Properties predicted by machine learning for materials that may not exist (not calculations).

amorphous Sn39Sb27Ga17Zn17 oxide was studied in ML-r²SCAN+rVV10 (remark: a learned potential made the glass), where its formation energy equals -1.72 eV/atom.